Machine-learning estimates, not calculations

{"formula": "zinc-blende SiGe", "sg": "F-43m", "case": "Sb on Si's site next to Se on Ge's site, an ordered alloy", "xc": "ML-predicted HSE06 hybrid DFT", "pair binding energy for neutral pair from neutral constituents (energy cost of separating the pair) [eV]": 0.86}
{"formula": "HfO2", "sg": "Pca21", "case": "Nb on Hf's site next to Sr on Hf's site", "xc": "surrogate HSE06 hybrid DFT", "pair binding energy for Nb_Hf (q = +1) + Sr_Hf (q = -2) ⇌ (Nb_Hf–Sr_Hf) (q = -1) (energy cost of separating the pair) [eV]": 0.6}
{"formula": "Si-I", "case": "substitutional Cl neighboring substitutional Al (Cl_Si–Al_Si)", "xc": "estimated HSE06 hybrid DFT", "pair binding energy for neutral pair from neutral constituents (energy cost of separating the pair) [eV]": 2.47}
{"formula": "2H-MoS2", "sg": "P63/mmc", "case": "F on S's site next to Si on Mo's site", "xc": "ML-estimated HSE06 hybrid DFT", "pair binding energy for neutral pair from neutral constituents (energy cost of separating the pair) [eV]": 1.41}
{"formula": "alpha-Al2O3", "sg": "R-3c", "case": "Fe on Al's site next to a vacancy of Al", "xc": "surrogate HSE06 hybrid DFT", "pair binding energy for Fe_Al (q = 0) + v_Al (q = 0) ⇌ (Fe_Al–v_Al) (q = 0) (energy cost of separating the pair) [eV]": 1.02}
{"formula": "monoclinic Ga2O3", "case": "Ga self-interstitial neighboring a Se-for-O substitution (Ga_i–Se_O)", "xc": "surrogate HSE06 hybrid DFT", "pair binding energy for Se_O (q = 0) + Ga_i (q = +3) ⇌ (Se_O–Ga_i) (q = +3) (energy cost of separating the pair) [eV]": 0.37}
{"formula": "4H-SiC", "sg": "P63mc", "case": "B on C's site next to S on Si's site", "xc": "surrogate HSE06 hybrid DFT", "pair binding energy for B_C (q = -1) + S_Si (q = +2) ⇌ (B_C–S_Si) (q = +1) (energy cost of separating the pair) [eV]": 2.18}
{"formula": "anatase TiO2", "sg": "I41/amd", "case": "Mg on Ti's site next to interstitial Li", "xc": "ML-estimated HSE06 hybrid DFT", "pair binding energy for Mg_Ti (q = 0) + Li_i (q = +1) ⇌ (Mg_Ti–Li_i) (q = +1) (energy cost of separating the pair) [eV]": 0.25}
{"formula": "wurtzite ZnO", "case": "Ti-for-Zn substitution neighboring a Ca-for-Zn substitution (Ti_Zn–Ca_Zn)", "xc": "ML-HSE06 hybrid DFT", "pair binding energy for Ca_Zn (q = 0) + Ti_Zn (q = +1) ⇌ (Ca_Zn–Ti_Zn) (q = +1) (energy cost of separating the pair) [eV]": 0.08}